Surrogate-model predictions

{"compound": "tetragonal cobalt distannide (100)/cubic sodium oxide (110) interface", "method": "estimated r2SCAN+rVV10", "remark": "this method failed a lab check: work of separation", "work of separation [J/m²]": 1}
{"compound": "orthorhombic Ir3Si4(100)/orthorhombic germanium monosulfide (100) interface", "method": "estimated r2SCAN+rVV10", "remark": "this method failed a lab check: work of separation", "work of separation [J/m²]": 1.47}
{"compound": "tetragonal Ti5Si4(101)/cubic rubidium hexachloroplatinate (100) interface", "method": "estimated r2SCAN+rVV10", "remark": "this method failed a lab check: work of separation", "work of separation [J/m²]": 0.75}
{"compound": "Fm-3m Cu(100) on C2/c BiVO4(110)", "method": "estimated r2SCAN+rVV10", "remark": "this method failed a lab check: work of separation", "work of separation [J/m²]": 0.99}
{"compound": "aluminum(111) on FeB-type titanium monosilicide (210)", "method": "estimated r2SCAN+rVV10", "remark": "this method has passed no lab check, and failed one on pairs that react", "work of separation [J/m²]": 2.11}
{"compound": "monoclinic Pd7Se2(001)/cubic lithium chloride (100) interface", "method": "estimated r2SCAN+rVV10", "remark": "this method failed a lab check: work of separation", "work of separation [J/m²]": 0.43}
{"compound": "tetragonal yttrium tetraboride (001)/tetragonal calcium peroxide (001) interface", "method": "estimated r2SCAN+rVV10", "remark": "this method failed a lab check: work of separation", "work of separation [J/m²]": 6.1}
{"compound": "tetragonal Ga2AsP(001) [zincblende (100)]/cubic zinc selenide (110) interface", "method": "estimated r2SCAN+rVV10", "work of separation [J/m²]": 0.67}
{"compound": "trigonal magnesium iodide (0001)/rhombohedral SrCeN2(10-14) interface", "method": "estimated r2SCAN+rVV10", "work of separation [J/m²]": 0.42}
{"compound": "Fd-3m YIr2(110) on I4/mmm TiGa3(112)", "method": "estimated r2SCAN+rVV10", "work of separation [J/m²]": 3.78}
{"compound": "Cu3Au(111) on anti-rutile-type dititanium nitride (101)", "method": "estimated r2SCAN+rVV10", "remark": "this method has passed no lab check, and failed one on pairs that react", "work of separation [J/m²]": 2.91}
{"compound": "cubic ytterbium(111)/cubic cadmium telluride (110) interface", "method": "estimated r2SCAN+rVV10", "remark": "this method failed a lab check: work of separation", "work of separation [J/m²]": 1.42}
{"compound": "titanium disilicide (111) (Fddd)/tetragonal Ba2ZnN2(110) interface", "method": "estimated r2SCAN+rVV10", "remark": "this method failed a lab check: work of separation", "work of separation [J/m²]": 1.31}
{"compound": "cubic thallium hexachloroplatinate (110)/orthorhombic barium titanate (010) interface", "method": "estimated r2SCAN+rVV10", "work of separation [J/m²]": 0.4}
{"compound": "cubic aluminum(100)/cubic LaPt2(111) interface", "method": "estimated r2SCAN+rVV10", "work of separation [J/m²]": 2.86}
{"compound": "I4/mmm HfH2(101) on C2/c CaAl4O7(100)", "method": "estimated r2SCAN+rVV10", "remark": "this method failed a lab check: work of separation", "work of separation [J/m²]": 0.94}